{"compound": "KAgTeO₄", "space_group": "P31c", "method": "ML-r²SCAN", "energy offset between the first and second valence bands [eV]": 0.004}
{"compound": "C₁₄H₁₄N₁₂O₆Ni", "space_group": "P-1", "method": "ML-r2SCAN+rVV10", "energy offset between the first and second valence bands [eV]": 0.169}
{"compound": "SrSnSe₂", "space_group": "Pmc2₁", "method": "ML-r2SCAN+rVV10", "energy offset between the first and second valence bands [eV]": 0.173}
{"compound": "ordered AlSb₀.₁₂₅As₀.₈₇₅", "space_group": "F-43m", "method": "ML-r²SCAN", "energy offset between the first and second valence bands [eV]": 0.000}
{"compound": "strontium hexafluoroplumbate (SrPbF₆)", "space_group": "Fm-3m", "method": "ML-r²SCAN", "energy offset between the first and second valence bands [eV]": 0.000}
{"compound": "Rb2Zn3O4", "space_group": "C2/c", "method": "ML-r²SCAN", "energy offset between the first and second valence bands [eV]": 0.007}
{"compound": "Cs₂B₆H₆", "space_group": "Fm-3m", "method": "ML-r²SCAN", "energy offset between the first and second valence bands [eV]": 0.001}
{"compound": "C₁₄H₁₀Cl₃TiB₄", "space_group": "C2", "method": "ML-r2SCAN+rVV10", "energy offset between the first and second valence bands [eV]": 0.055}
{"compound": "K2TlRbF4", "space_group": "P2/m", "method": "ML-r2SCAN+rVV10", "energy offset between the first and second valence bands [eV]": 1.369}
{"compound": "C₁₀H₁₁SO₄", "space_group": "P-1", "method": "ML-r2SCAN+rVV10", "energy offset between the first and second valence bands [eV]": 0.279}
{"compound": "K₃MgIn₃Cl₈", "space_group": "R-3m", "method": "ML-r2SCAN+rVV10", "energy offset between the first and second valence bands [eV]": 0.020}
{"compound": "CaAgSbTe3", "space_group": "P21/m", "method": "ML-r2SCAN+rVV10", "energy offset between the first and second valence bands [eV]": 0.169}
{"compound": "Cs₂La₂ZrSe₆", "space_group": "C2/m", "method": "ML-r2SCAN+rVV10", "energy offset between the first and second valence bands [eV]": 0.004}
{"compound": "Rb2Ni2PdS4", "space_group": "C2/m", "method": "ML-r2SCAN+rVV10", "energy offset between the first and second valence bands [eV]": 0.146}
{"compound": "Na₂CaZrSn₂O₇F₂", "space_group": "P2₁/c", "method": "ML-r²SCAN", "energy offset between the first and second valence bands [eV]": 0.004}
{"compound": "C₇H₉Ca₃O₂", "space_group": "P-1", "method": "ML-r2SCAN+rVV10", "energy offset between the first and second valence bands [eV]": 0.122}
{"compound": "Ga(HF2)F2", "space_group": "P21/c", "method": "ML-r²SCAN", "energy offset between the first and second valence bands [eV]": 0.004}
{"compound": "C10H7ClV2O2", "space_group": "P-1", "method": "ML-r2SCAN+rVV10", "energy offset between the first and second valence bands [eV]": 0.010}
{"compound": "KSr₂NdC₂O₁₀", "space_group": "Pmn2₁", "method": "ML-r²SCAN", "energy offset between the first and second valence bands [eV]": 0.002}
{"compound": "SrHf₂O₅", "space_group": "P2₁", "method": "ML-r²SCAN", "energy offset between the first and second valence bands [eV]": 0.011}
{"compound": "CsCaYBr6", "space_group": "P-31c", "method": "ML-r2SCAN+rVV10", "energy offset between the first and second valence bands [eV]": 0.000}
{"compound": "Nb3O7I", "space_group": "Pnma", "method": "ML-r²SCAN", "energy offset between the first and second valence bands [eV]": 0.001}
{"compound": "Li₆Mg₅Cr₂S₁₁", "space_group": "Cc", "method": "ML-r2SCAN+rVV10", "energy offset between the first and second valence bands [eV]": 0.013}
{"compound": "K₂In₃S₄Br₆Cl₃", "space_group": "R-3", "method": "ML-r2SCAN+rVV10", "energy offset between the first and second valence bands [eV]": 0.019}